# Surrogate-model predictions for real and hypothetical materials

When non-crystalline AlLuOx (Al:Lu = 67:33) is calculated with ML-r2SCAN+rVV10 (remark: a learned potential made the glass), the ρ is 5.47 g/cm^3.

When non-crystalline Se0.59Te0.28Ge0.13 is calculated with ML-r2SCAN+rVV10 (remark: a learned potential made the glass), the ρ is 4.72 g/cm^3.

We ran ML-r2SCAN+rVV10 on amorphous Bi60Ta40 oxide (remark: a learned potential made the glass) and found that its ρ is 8.43 g/cm^3.

We ran ML-r2SCAN+rVV10 on amorphous Sn50In30Si12Zn8 oxide (remark: a learned potential made the glass) and found that its ρ is 6.14 g/cm^3.

We ran ML-r2SCAN+rVV10 on non-crystalline In0.62Ca0.38O1.31 (remark: a learned potential made the glass) and found that its ρ is 5.47 g/cm^3.

We ran ML-r2SCAN+rVV10 on non-crystalline aluminum silicon oxynitride (Al0.52Si0.48O1.001N0.493) (remark: a learned potential made the glass) and found that its ρ is 2.91 g/cm^3.

When non-crystalline Si0.56Al0.25La0.13Ti0.06O1.81 is calculated with ML-r2SCAN+rVV10 (remark: a learned potential made the glass), the ρ is 3.12 g/cm^3.

We ran ML-r2SCAN+rVV10 on non-crystalline Al0.69Mg0.31O1.34 (remark: a learned potential made the glass) and found that its ρ is 3.04 g/cm^3.

We ran ML-r2SCAN+rVV10 on non-crystalline Sr0.46Al0.28Hf0.26O1.4 (remark: a learned potential made the glass) and found that its ρ is 5.38 g/cm^3.

When non-crystalline Ti0.31La0.27Hf0.22Al0.2O1.77 is calculated with ML-r2SCAN+rVV10 (remark: a learned potential made the glass), the ρ is 5.83 g/cm^3.

We ran ML-r2SCAN+rVV10 on non-crystalline boron magnesium silicon oxynitride (B0.63Mg0.21Si0.16O1.073N0.268) (remark: a learned potential made the glass) and found that its ρ is 2.25 g/cm^3.

We ran ML-r2SCAN+rVV10 on amorphous P12Te82Se6 (remark: a learned potential made the glass) and found that its ρ is 5.42 g/cm^3.

When non-crystalline Al0.58Y0.3Hf0.12O1.56 is calculated with ML-r2SCAN+rVV10 (remark: a learned potential made the glass), the ρ is 4.75 g/cm^3.

We ran ML-r2SCAN+rVV10 on amorphous Si69Al24Zr7 oxynitride with 34% N (remark: a learned potential made the glass) and found that its ρ is 2.96 g/cm^3.

When non-crystalline N0.76B0.16W0.08 is calculated with ML-r²SCAN (remark: a learned potential made the glass), the ρ is 4.28 g/cm^3.

When amorphous Fe83W11Co6 is calculated with ML-r²SCAN (remark: a learned potential made the glass), the ρ is 9.43 g/cm^3.